Within ML-r2SCAN+U, FePr(BO<sub>3</sub>)<sub>2</sub> [P2/c, No. 13] is found to have a formation energy of -2.79 eV per atom. Within ML-r2SCAN, In4MgSb5 [I4/m] is found to have a formation energy of -0.11 eV per atom.